Estimated by a model fitted to DFT

N replacing an O atom next to W replacing an Al atom in alpha-Al2O3 (R-3c) was studied in ML-predicted HSE06, where its binding energy of the complex formed via N_O(+3) + W_Al(+3) → N_O–W_Al(+6) equals -2.71 eV.

The nearest-neighbour configuration of the Te-on-Si substitution and a single Be atom replacing Si in 4H-SiC (P63mc) was studied in estimated HSE06, where its fixed-charge binding energy (q = +1) equals 1.17 eV.

An interstitial Si atom next to substitutional Se on the O site in alpha-quartz SiO2 (P3221) was studied in ML-HSE06, where its pair binding energy at total charge 0 equals 0.91 eV.